Estimated by a model fitted to DFT

Crystal  Space group  System  Method  Binding energy (positive if they attract) (S_N(+1) + Ni_i(0) → S_N–Ni_i(+1)) [eV]
wurtzite GaN  P63mc  Ni interstitial as a nearest neighbour of S occupying one N site  surrogate HSE06  0.05